Values estimated by a neural network for possibly hypothetical materials.

Compound; Space group; Case; Theory; Remark; Result
B dissolved in W at 750 K; -; -; ML-r²SCAN; -; ΔG_seg (bulk → GB) -3.41 eV
CuO17Sr3Ta8Te2; P-4m2; -; ML-HSE06; -; predicted bandgap 0.00 eV
Co2PdW; Cmmm; -; ML-r²SCAN; -; formation enthalpy 0.12 eV per atom
Sn(100)/Ti-terminated Ti2GaC(0001) interface; -; -; ML-r2SCAN+rVV10; this method failed a lab check; work of separation W_sep 3.39 J/m2
ScCoC; Pmmm; -; ML-r2SCAN, quasi-harmonic to first order; -; average linear CTE at room temperature (r2SCAN) 5.9 ppm/°C
face-centered cubic Pb(100)/monoclinic CuAl(001) interface, fit 4; -; -; ML-r2SCAN+rVV10; this method failed a lab check; work of separation W_sep 1.69 J/m2
In0.8125Ga0.1875As0.8125Sb0.1875/AlGaSb (37.5% Al) heterojunction, (001) orientation, at the in-plane lattice constant of GaSb; -; -; ML-HSE06+SOC; this method failed a lab check; valence band lineup (In0.8125Ga0.1875As0.8125Sb0.1875 measured from Al0.375Ga0.625Sb) -0.25 eV
NiS5Y6; C2/m; -; ML-r²SCAN; -; shear modulus 54 GPa
LiSe3TlZr; P21/m; -; ML-HSE06; -; ε∞ 7.94
Hf7Mg5Zn13Pd14; I4/mmm; -; ML-r²SCAN; -; shear modulus 48.7 GPa
LaSnSe3; P21/c; (11-1) surface; ML-r2SCAN+rVV10; -; IP 5.27 eV
MnLa on amorphous Al2O3; -; -; ML-r²SCAN; "a learned potential made the glass; this method failed a lab check"; effective workfunction Φ_eff 3.36 eV
KCu2O3; P21/c; -; ML-r²SCAN; -; compression modulus 46.8 GPa
Ru(0001)/TaN-terminated Ta2N(10−11) interface; -; -; ML-r2SCAN+rVV10; this method failed a lab check; work of separation W_sep 3.71 J/m2
cubic NiMnSb(100)/chalcopyrite CuInTe2(001) interface; -; -; ML-r2SCAN+rVV10; this method failed a lab check; work of separation W_sep 2.04 J/m2
Ga5La3Mg2NbRh2; I4/mmm; -; ML-r²SCAN; -; formation enthalpy -0.60 eV per atom
β-AlIn0.5Ga0.5O3/β-(Al0.375Ga0.625)2O3 heterojunction, (001) orientation, at the in-plane lattice constant of β-AlGaO3; -; -; an ML model of a dielectric-dependent hybrid+SOC; this method failed a lab check; valence band lineup (β-AlIn0.5Ga0.5O3 measured from β-Al0.75Ga1.25O3) 0.22 eV
F4PdRa; I4/mcm; -; ML-r²SCAN; -; ε∞ 2.60
As3Au3Ba3Cd4S2Se15; Ama2; -; ML-r2SCAN+rVV10; -; mh* 1.57 m_0
AgHg2In2Ir2Lu4; P4/mmm; -; ML-r2SCAN+rVV10; -; formation enthalpy -0.64 eV per atom
GaN3ScTa; P63/mmc; (20-21) facet; ML-r²SCAN; -; work function φ 3.69 eV
Ag(111) on Re-ended ReB2(0001) (rhenium diboride structure); -; -; ML-r2SCAN+rVV10; this method failed a lab check; work of separation W_sep 2.91 J/m2
LiSb; P21/c; (100) facet; ML-r²SCAN; -; IP 3.90 eV
Sc(0001)/WB(112) interface; -; -; ML-r2SCAN+rVV10; this method failed a lab check; work of separation W_sep 4.22 J/m2
NiO6Sb2; P-31m; neutral oxygen vacancy, at the O-rich extreme; ML-r²SCAN; -; defect formation energy 3.86 eV
AgNbO3/KTaO3 on CaHf0.75Ge0.25O3(001); -; -; an ML model of a dielectric-dependent hybrid+SOC; this method failed a lab check; valence band lineup (AgNbO3 measured from KTaO3) 0.99 eV
hexagonal Mg(0001)/tetragonal FeF2(101) interface; -; -; ML-r2SCAN+rVV10; this method failed a lab check; work of separation W_sep 0.99 J/m2
CCaO2; Pnnm; -; ML-HSEsol; -; ε∞ 2.63
single-layer ZrS3 on a MoSi2(110) electrode; -; -; ML-r2SCAN+rVV10; -; unrelaxed work of separation W_sep 1.48 J/m2
Pt(001) on Ta-ended TaN(0001) (tungsten carbide structure); -; -; ML-r2SCAN+rVV10; this method failed a lab check; work of separation W_sep 6.49 J/m2
Sc3TiN; Pm-3m; -; ML-r²SCAN; -; plasma frequency ωp 1.96 eV
In2Ir2Ni5PdZr2; P-3m1; -; ML-r²SCAN; -; compression modulus 186 GPa